# Neural-network predictions for materials that may not exist (not first-principles results)

ML-r2SCAN+U and HSE06 run on potassium manganese oxide (KMnO2) [C2/m] finished: static k value = 9.0
ML-r2SCAN+rVV10 with HSE06 band edges run on PrHg (100)/RbLaS2 (10-14) interface (remark: this method failed a lab check; 4f levels left out) finished: n-type SBH = 0.24 eV